- rhombohedral PdCoO$_{2}$(01$\bar{1}$5)/hexagonal Ta$_{2}$AlC(0001) stack: ML-r2SCAN+rVV10 (remark: this method failed a lab check) interfacial work of separation 4.6 J m-2
- glassy Ge$_{14}$S$_{48}$Te$_{38}$: ML-r2SCAN+rVV10 (remark: a learned potential made the glass) mass density 4.0 g cm⁻³
- Hg$_{2}$VBe$_{3}$KCl$_{14}$ (Pmma): ML-r2SCAN+rVV10 hole effective mass m$_{h}$* 17 m₀
- Ta$_{6}$SiC$_{3}$ (P$\bar{4}$3m): ML-r2SCAN+rVV10 shear modulus 120 GPa
- rhenium (P6$_{3}$/mmc), dilute limit of Pt doping: ML-DFT-r2SCAN solution energy referenced to the solute's elemental chemical potential -0.4 eV
- Hg2SbAs3 (Pbam): ML-r2SCAN+rVV10 estimated energy gap 0.0 eV
- amorphous Al74Y17Si9 oxide: ML-r2SCAN with HSE06's shift (remark: a learned potential made the glass; this method failed a lab check) estimated optical gap E$_{opt}$ from Tauc extrapolation 5.9 eV
- Mg$_{2}$Pt (Fm$\bar{3}$m), (Mg_Pt + Pt_Mg) defect complex, charge: 0: ML-DFT-r2SCAN site-exchange energy for two neighboring atoms 3.4 eV
- interface of β-Al$_{1.25}$Ga$_{0.75}$O$_{3}$ with β-Al$_{1.5}$Ga$_{0.5}$O$_{3}$, strained to β-Ga$_{2}$O$_{3}$ (010): an ML model of a dielectric-dependent hybrid + SOC (remark: this method failed a lab check) conduction band discontinuity ΔE$_{c}$ (positive if higher in β-Al$_{1.5}$Ga$_{0.5}$O$_{3}$) 0.2 eV
- indium metal (Cmce), (100) face: ML-r2SCAN+rVV10 work function φ 4.1 eV
- cubic SrTe(100)/hexagonal YB$_{2}$(10$\bar{1}$1) stack: ML-r2SCAN+rVV10 (remark: this method failed a lab check) interfacial work of separation 0.8 J m-2
- PaYBa$_{2}$O$_{6}$ (P1): ML-r2SCAN+rVV10 CBM effective mass 30 m₀
- a-HfO$_{2}$–crystalline Ir$_{3}$Hf interface: ML-DFT-r2SCAN (remark: a learned potential made the glass; this method failed a lab check) Φ$_{m}$,eff 4.4 eV
- zinc titanium nitride (Pmc2$_{1}$), (010) face, from the bulk band edges: ML-DFT-r2SCAN ionization potential (IP) 5.5 eV
- Pt$_{3}$Sn(111)/ZnF$_{2}$(100) (rutile structure) stack: ML-r2SCAN+rVV10 with HSE06 band edges electron Schottky barrier 1.5 eV
- Bi$_{2}$CdMn$_{2}$RbCs (C2/m): ML-r2SCANh estimated energy gap 1.2 eV